Task: estimate the ML-r2SCAN with HSE06 band edges result for AlGaN₂ (101̄0) covered by Ti₃Au (remark: this method failed a lab check).
Answer: electron barrier 1.44 eV